{"compound": "Mg₂SrTe₃(101) slab", "space_group": "Pnma, #62", "method": "ML-r2SCAN+rVV10", "ionization energy [eV]": 4.96}